Calculated results with some random noise added

We ran approximate HSE06 on a defect pair of the In vacancy and Zn on the Ga site (V_{In}–Zn_{Ga}) in InGaZnO4 [P2/m] (ordered alloy) (remark: Zn_Ga–v_In(0) can rearrange into a lower defect; the host may rearrange around Zn_Ga–v_In(0); Zn_Ga–v_In can rearrange into a lower defect; the host may rearrange around v_In(0)) and found that its binding energy (positive if they attract) (between neutral defects) is 0.83 eV.